Estimates, from a fitted model

# ML-estimated linear thermal expansion coefficient [ppm/°C]
Ce3TaS7: 12.7
CrAs0.997N0.003: 13.3
Ba2Ca2Co12Si5C12: 9.0
MgCu0.57Ag0.38Sb (space group I-4c2): 18.9
CoFeTiGa: 10.4
Mg0.55Ni0.45Fe2O4: 9.2
Na0.94Ti0.62Ni0.38O2 (space group R-3m): 13.4
Ni3B2Si3O12: 8.1
BaC0.95S0.05N2 (space group I4/mcm): 17.6
Ni2Os2O7: 6.8
BaRbBO3: 19.0
Al6InP4Sb3: 4.4
Sr2CaO3: 13.1
KZrPO5: 8.1
NaNd(WO4)2: 10.7
Mg0.6Cd0.4K0.95Sb: 23.1
SnZrF7: 13.9
Sr0.3Mg0.7O: 11.8
Au3Sn4: 16.5
CeZn3: 16.5
YCrS3: 11.2
In0.9Pb0.1: 29.3
YCSO3F5: 23.7
Li16Gd2Si4O19: 14.3
SrCS3: 23.2
Pt0.89Rh0.11: 9.1
Al1.036Pd0.916Pt0.0437Au0.0023 (space group Pm-3m): 13.6
Cd2P2H4O9 (space group P21/c): 12.9
Ce4Al3Tl3: 14.4
Nb0.9903Ga0.0097: 7.4
Sn3TeO6: 9.0
SrInNiO4: 11.0